Machine-learning estimates, not calculations

Calculations on P4/mbm Mo3B2(201) grown on I4/mmm Pr2O2Te(103) with estimated r²SCAN+rVV10 (remark: this method failed a lab check: work of separation) yield a W_sep of 1.73 J m⁻². Calculations on Pbcm PbO(100) grown on Pnma NdBO3(011) with estimated r²SCAN+rVV10 yield a W_sep of 0.64 J m⁻². With estimated r²SCAN+rVV10, we obtain for Fm-3m CaF2(111) grown on F-43m GaN(111)A a W_sep of 1.4 J m⁻². Calculations on aluminium diboride-type MgB2(10−11) with a Pt(001) overlayer with estimated r²SCAN+rVV10 (remark: this method has passed no lab check, and failed one on pairs that react) yield a W_sep of 4.19 J m⁻². Calculations on Pmn21 WTe2(001) grown on Fd-3m Ti2C(111) with estimated r²SCAN+rVV10 yield a W_sep of 2.21 J m⁻². Calculations on Im-3m Fe(100) grown on Im-3m Ta(100) with estimated r²SCAN+rVV10 yield a W_sep of 4.3 J m⁻². Calculations on Fd-3m TiW(100) [bcc (100)] grown on P4/mmm TaRu(101) with estimated r²SCAN+rVV10 yield a W_sep of 4.46 J m⁻². With estimated r²SCAN+rVV10, we obtain for P21/m Pt6Si5(001) grown on P63/mmc Mg(10-11) a W_sep of 2.8 J m⁻². Calculations on P4/mmm TiAlN2(001) [rock salt (100)] on P41212 Ti5Si4(001) with estimated r²SCAN+rVV10 yield a W_sep of 3 J m⁻². With estimated r²SCAN+rVV10, we obtain for Sn(100) on W2B(101) (CuAl2 structure) (remark: this method has passed no lab check, and failed one on pairs that react) a W_sep of 2.92 J m⁻². With estimated r²SCAN+rVV10, we obtain for C2/m TiO(20-1) on C2/m CuAl(11-2) a W_sep of 2.13 J m⁻². Calculations on Pm-3n Cr3Si(100) grown on Fm-3m NaBr(100) with estimated r²SCAN+rVV10 (remark: this method failed a lab check: work of separation) yield a W_sep of 0.65 J m⁻².